Surrogate-model predictions

{"formula": "alpha-Al2O3", "case": "defect pair of tantalum replacing aluminum and a sodium interstitial defect", "xc": "estimated hybrid DFT (HSE06)", "association energy for (Ta(Al)-Na(i))^•• formed from Ta(Al)^• + Na(i)^• (energy cost of separating the pair) [eV]": -0.23}
{"formula": "rhombohedral LaAlO3", "sg": "R-3c", "case": "F on O's site next to Nb on La's site", "xc": "ML-estimated hybrid DFT (HSE06)", "association energy for (F(O)-Nb(La))^× formed from F(O)^• + Nb(La)′ (energy cost of separating the pair) [eV]": 0.34}
{"formula": "sinoite (Si2N2O)", "case": "defect pair of a fluorine interstitial defect and a vanadium interstitial defect", "xc": "surrogate hybrid DFT (HSE06)", "association energy for (F(i)-vanadium(i))^× formed from F(i)′ + vanadium(i)^• (energy cost of separating the pair) [eV]": 2.06}
{"formula": "monoclinic ZrO2", "sg": "P21/c", "case": "Mo on Zr's site next to interstitial N", "xc": "ML-hybrid DFT (HSE06)", "association energy for Fermi level at the host's own trapped hole's level (energy cost of separating the pair) [eV]": -0.84}
{"formula": "tetragonal SrTiO3", "sg": "I4/mcm", "case": "K on Sr's site next to Si on Sr's site", "xc": "ML-hybrid DFT (HSE06)", "association energy for neutral defects (energy cost of separating the pair) [eV]": 2.7}
{"formula": "zinc-blende SiGe", "sg": "F-43m", "case": "P on Ge's site next to interstitial Mn, an ordered alloy", "xc": "ML-estimated hybrid DFT (HSE06)", "association energy for (P(Ge)-Mn(i))^•• formed from P(Ge)^• + Mn(i)^• (energy cost of separating the pair) [eV]": -0.21}
{"formula": "CuAu-I ordered InGaAs2", "case": "defect pair of aluminum replacing indium and an arsenic monovacancy, an ordered alloy", "xc": "surrogate hybrid DFT (HSE06)", "association energy for p-type limit, EF = Ev (energy cost of separating the pair) [eV]": -0.13}
{"formula": "beta-Si3N4", "case": "defect pair of carbon replacing silicon and a sodium interstitial defect", "xc": "ML-predicted hybrid DFT (HSE06)", "remark": "shallow levels aren't counted", "charge-state transition level (+/0) referenced to the VBM [eV]": 3.05}